Surrogate-model predictions

## α-quartz GeO₂, defect pair of a Ga-for-Ge substitution and a Ga-for-Ge substitution
ML-hybrid DFT (HSE06) results
remark: shallow levels aren't counted
(2-/-) double acceptor level above the valence band: 2.8 eV

## cubic BAs (F-43m), defect pair of an Ag-for-B substitution and a Ca-for-B substitution
ML-predicted hybrid DFT (HSE06) results
remark: shallow levels aren't counted
(3-/2-) triple acceptor level above the valence band: 1.77 eV

## alpha-Al₂O₃, defect pair of a Hf-for-Al substitution and an interstitial Cl atom
estimated hybrid DFT (HSE06) results
remark: shallow levels aren't counted
(-/0) acceptor level above the valence band: 7.08 eV

## HfZrO₄ (Pc), defect pair of a P-for-Hf substitution and an Y-for-Hf substitution, an ordered alloy
ML-estimated hybrid DFT (HSE06) results
remark: shallow levels aren't counted
(4-/2-) transition level above the valence band: 5.09 eV

## HfSiO₄ (I4₁/amd), defect pair of a Na-for-Hf substitution and an interstitial Mn atom
surrogate hybrid DFT (HSE06) results
remark: shallow levels aren't counted
(-/0) acceptor level above the valence band: 2.22 eV

## monoclinic ZrO₂ (P2₁/c), defect pair of a Ca-for-Zr substitution and the O self-interstitial
ML-hybrid DFT (HSE06) results
remark: shallow levels aren't counted
(0/+) donor level above the valence band: 0.84 eV

## wurtzite GaN, defect pair of a F-for-N substitution and an interstitial Co atom
estimated hybrid DFT (HSE06) results
remark: shallow levels aren't counted
(+/3+) transition level above the valence band: 1.76 eV

## beta-Si₃N₄, defect pair of a Hf-for-Si substitution and a S-for-N substitution
ML-hybrid DFT (HSE06) results
remark: shallow levels aren't counted
(3-/2-) triple acceptor level above the valence band: 5.37 eV

## monoclinic HfO₂ (P2₁/c), defect pair of a Cu-for-Hf substitution and an interstitial Ni atom
ML-estimated hybrid DFT (HSE06) results
remark: shallow levels aren't counted
(-/0) acceptor level above the valence band: 2.37 eV

## bixbyite In₂O₃, defect pair of a B-for-In substitution and a Ga-for-In substitution
surrogate hybrid DFT (HSE06) results
remark: shallow levels aren't counted
(0/+) donor level above the valence band: 0.83 eV

## zinc-blende InP (F-43m), Fe on In's site next to a vacancy of P
surrogate hybrid DFT (HSE06) results
remark: shallow levels aren't counted
(0/2+) transition level above the valence band: 0.5 eV

## alpha-quartz SiO₂, defect pair of a Zn-for-Si substitution and an interstitial K atom
ML-predicted hybrid DFT (HSE06) results
remark: shallow levels aren't counted
(-/0) acceptor level above the valence band: 1.84 eV

## zinc-blende GaAs (F-43m), F on As's site next to Zn on Ga's site
ML-predicted hybrid DFT (HSE06) results
remark: shallow levels aren't counted
(-/+) transition level above the valence band: 1.06 eV

## cubic BN, defect pair of an O-for-N substitution and an interstitial Co atom
ML-hybrid DFT (HSE06) results
remark: shallow levels aren't counted
(+/2+) double donor level above the valence band: 3.06 eV

## InGaZnO4 (P2/m), Ge on In's site next to Li on Zn's site, an ordered alloy
ML-hybrid DFT (HSE06) results
remark: shallow levels aren't counted
(0/+) donor level above the valence band: 0.33 eV

## cubic Sc2O3 (Ia-3), Cl on O's site next to interstitial Co
ML-hybrid DFT (HSE06) results
remark: shallow levels aren't counted
(2-/-) double acceptor level above the valence band: 5.53 eV